Machine-learning estimates, not calculations

ML-estimated HSE06 run on SiC, Co_Si with a neighbouring V_Si with charge +1, 4H finished: migration energy = 5.55 eV
ML-predicted r2SCAN run on zinc-blende ZnS, Y_Zn-V_Zn pair carrying total charge -1 finished: rate-limiting migration barrier = 1.71 eV
ML-r2SCAN run on θ-Al2O3, Mo_i, q = +1 finished: migration barrier = 0.54 eV
ML-predicted r2SCAN run on SnO2, diffusing Sc interstitials carrying total charge +3, rutile finished: rate-limiting migration barrier = 0.58 eV
ML-predicted r2SCAN run on monoclinic HfO2, interstitially diffusing As, q = +5 finished: migration enthalpy = 2.87 eV
ML-predicted r2SCAN run on ZrO2 (space group P42/nmc), Zr-site Sc with an adjacent Zr vacancy with charge -5, tetragonal finished: migration enthalpy = 2.82 eV